Predictions of a model fitted to DFT for real and hypothetical materials (not simulated directly).

With ML-r²SCAN+rVV10, we obtain for a-Nb2O5-Y2O3-SiO2 (molar ratio 48.6:38.3:13.1) (remark: a learned potential made the glass) a formation energy of -3.29 eV/atom. With ML-r²SCAN+rVV10, we obtain for a cubic BaMoO3 (110)/tetragonal Mo5Si3 (101) stack (remark: this method failed a lab check) a work of separation of 2.31 J/m². Calculations on the (110) surface of ZnBeAlPO4 [P-1] with ML-DFT-r2SCAN yield an ionization energy of 5.18 eV. Calculations on P-3m1 La2O2S(0001) on P42/mnm Bi2MgO6(100) with ML-r²SCAN+rVV10 with HSE06 band edges yield a valence offset (film less substrate) of 1.16 eV.